# Approximate values from a learned model for known or invented materials (not first-principles results)

We ran an ML model of the study of a defect (r²SCAN+rVV10, against HSE06's band edges) on the Se_I defect in ZnI2 (I41/acd) (remark: further charges may be stable) and found that its mid-gap defect formation energy in the most favourable chemical-potential limit is 0.62 eV.